CsAlAs₂O₇ [Cmc2₁, no. 36], (310) slab, from the bulk band edges / ML-hybrid DFT (HSE06) / ionisation energy 8.75 eV
Lu₂Cu₂O₅ [Pna2₁, no. 33], (110) slab, from the bulk band edges / ML-DFT (r2SCAN) / ionisation energy 4.68 eV
BaCeAgSe₃ [Cmcm, no. 63], (130) slab, from the bulk band edges / ML-hybrid DFT (HSE06) / ionisation energy 4.44 eV
NdMo₂SbO₉ [C2/c, no. 15], (112) slab, from the bulk band edges / ML-hybrid DFT (HSE06) (remark: 4f levels left out) / ionisation energy 7.94 eV
SrZn2P2 [P-3m1], (10-11) surface, from the bulk band edges / ML-DFT (r2SCAN) / ionisation energy 3.73 eV
C₁₆H₁₅NO₄S [P1̄, no. 2], (001) slab, from the bulk band edges / ML-DFT (r2SCAN) / ionisation energy 5.45 eV
RbSmGeSe₄ [P2₁2₁2₁, no. 19], (001) slab, from the bulk band edges / ML-r²SCAN+rVV10 (remark: 4f levels left out) / ionisation energy 3.97 eV
As₉VO₂₅ [I4̄, no. 82], (100) slab, from the bulk band edges / ML-DFT (r2SCAN) / ionisation energy 9.48 eV
AuOS [Cmce, no. 64], (100) slab, from the bulk band edges / ML-hybrid DFT (HSE06) / ionisation energy 5.71 eV
CaGe₇P₁₂ [R3̄, no. 148], (022̄1) slab, from the bulk band edges / ML-DFT (r2SCAN) / ionisation energy 5.03 eV
Bi₂CoF₈ [C2/m, no. 12], (001) slab, from the bulk band edges / ML-hybrid DFT (HSE06) / ionisation energy 7.40 eV
Hg₂BeZnS₄ [I4̄2m, no. 121], (102) slab, from the bulk band edges / ML-hybrid DFT (HSE06) / ionisation energy 6.48 eV
Zn2SiO5 [Imm2], (010) surface, from the bulk band edges / ML-DFT (r2SCAN) / ionisation energy 7.15 eV
KAgFe₂S₄ [Pc, no. 7], (010) slab, from the bulk band edges / ML-r²SCAN+rVV10 / ionisation energy 5.59 eV
TeS₂ (tellurium disulfide) [C2, no. 5], (100) slab, from the bulk band edges / ML-r²SCAN+rVV10 / ionisation energy 5.38 eV
Mg4Te3Se [Pm-3m], (310) surface, from the bulk band edges / ML-DFT (r2SCAN) / ionisation energy 5.03 eV
LaY₂TaO₇ [Cmcm, no. 63], (100) slab, from the bulk band edges / ML-DFT (r2SCAN) / ionisation energy 4.41 eV
C₈H₅N₅ [P1̄, no. 2], (212̄) slab, from the bulk band edges / ML-hybrid DFT (HSE06) / ionisation energy 6.89 eV
CrP₂O₇ [Fdd2, no. 43], (010) slab, from the bulk band edges / ML-r²SCAN+U / ionisation energy 8.91 eV
InSbS [C2/m, no. 12], (111) slab, from the bulk band edges / ML-hybrid DFT (HSE06) / ionisation energy 5.31 eV
CsMoO2F3 [Imma], (010) surface, from the bulk band edges / ML-hybrid DFT (HSE06) / ionisation energy 7.84 eV
FeAlO₃ [Pna2₁, no. 33], (100) slab, from the bulk band edges / ML-DFT (r2SCAN) / ionisation energy 6.95 eV
MgC₂O₄ (anhydrous magnesium oxalate) [P2₁/c, no. 14], (100) slab, from the bulk band edges / ML-hybrid DFT (HSE06) / ionisation energy 8.82 eV
Sr₄HgF₁₀ [I4/m, no. 87], (100) slab, from the bulk band edges / ML-DFT (r2SCAN) / ionisation energy 7.61 eV
Ba₂RaTeO₆ [C2/m, no. 12], (001) slab, from the bulk band edges / ML-hybrid DFT (HSE06) / ionisation energy 3.89 eV
GaTaO₄ (gallium orthotantalate) [P1̄, no. 2], (001) slab, from the bulk band edges / ML-hybrid DFT (HSE06) / ionisation energy 8.50 eV
La₄OS₅ [C2/m, no. 12], (001) slab, from the bulk band edges / ML-hybrid DFT (HSE06) / ionisation energy 6.42 eV
AlO (aluminium(II) oxide) [F4̄3m, no. 216], (100) slab, from the bulk band edges / ML-hybrid DFT (HSE06) / ionisation energy 5.66 eV
AcGaTiO₅ [P1, no. 1], (001) slab, from the bulk band edges / ML-hybrid DFT (HSE06) / ionisation energy 6.78 eV
KB₃CN₂ [Cmcm, no. 63], (011) slab, from the bulk band edges / ML-DFT (r2SCAN) / ionisation energy 3.66 eV
C9H10N4O4 [P-1], (10-1) surface, from the bulk band edges / ML-DFT (r2SCAN) / ionisation energy 5.75 eV
Zn9Se8Cl2 [P42/nmc], (103) surface, from the bulk band edges / ML-hybrid DFT (HSE06) / ionisation energy 6.48 eV